# Values estimated by a neural network for real and hypothetical materials (not simulated directly)

Calculations on the calcium cadmium antimonide Ca2CdSb2 in Cmc2_1, orthorhombic (temperature: 300 K) with ML-r2SCAN+rVV10 yield an upper cut-off frequency enclosing 50% of the integrated spectral thermal conductivity κ(ω) of 29.4 1/cm. With ML-r²SCAN, we obtain for the cobalt manganese oxide CoMn2O5 in C2/c, monoclinic (temperature: 300 K) an upper cut-off frequency enclosing 50% of the integrated spectral thermal conductivity κ(ω) of 94 1/cm.